At the ML-r2SCAN level, Pt₆Ni₂Ge [#12] shows an E_form of -0.16 eV/atom.